# Machine-learning estimates for materials that may not exist (not first-principles results)

formula; method; remark; work of separation [J/m²]
Sb(0001) on an antifluorite-type Na2O(111) substrate; ML-r²SCAN+rVV10; this method failed a lab check; 0.32
Ta(110) on Zr-ended Zr2SnC(0001) (211 MAX structure); ML-r²SCAN+rVV10; this method failed a lab check; 4.32
Sb(0001) on a Mo-terminated A15-type Mo3Si(110) substrate; ML-r²SCAN+rVV10; this method failed a lab check; 2.46
Pt3Sn(111) on a tugarinovite-type MoO2(010) substrate; ML-r²SCAN+rVV10; this method failed a lab check; 0.85
Bi(0001) on Sb2O3(100) (valentinite structure); ML-r²SCAN+rVV10; this method failed a lab check; 0.19
AgMg(110) on a cubic perovskite-type KTaO3(110) substrate; ML-r²SCAN+rVV10; this method failed a lab check; 0.99
Sr(111) on a Li-terminated γ-LiAlO2-type LiAlO2(101) substrate; ML-r²SCAN+rVV10; this method failed a lab check; 0.76
CuZn(110) on a B-terminated aluminium diboride-type ZrB2(0001) substrate; ML-r²SCAN+rVV10; this method failed a lab check; 3.77
Ga(010) on a rock salt-type CaO(001) substrate; ML-r²SCAN+rVV10; this method failed a lab check; 0.66
Sb(0001) on Sr-ended SrHfO3(010) (orthorhombic perovskite structure); ML-r²SCAN+rVV10; this method failed a lab check; 0.36
Na(110) on an orthorhombic perovskite-type LaGaO3(120) substrate; ML-r²SCAN+rVV10; this method failed a lab check; 0.94
Mo(110) on a C49-type HfSi2(111) substrate; ML-r²SCAN+rVV10; this method failed a lab check; 4.04